| compound | symmetry | method | high-frequency dielectric constant |
|---|---|---|---|
| Ca2UBi2H2O12 | P21/c | ML-DFT-r2SCAN | 4.4 |